AgAlVF6 (space group P312) by ML-r²SCAN+U → highest LO phonon frequency at Γ 641 cm⁻¹
NiMn<sub>2</sub>Ti<sub>3</sub>P<sub>6</sub>O<sub>24</sub> (space group R3, rhombohedral) by ML-r²SCAN+U → highest LO phonon frequency at Γ 1280 cm⁻¹
CaAg2SiF8 (space group P2/m) by ML-r²SCAN → highest LO phonon frequency at Γ 820 cm⁻¹
YAlSb<sub>2</sub>O<sub>8</sub> (space group I-4m2, tetragonal) by ML-r²SCAN → highest LO phonon frequency at Γ 854 cm⁻¹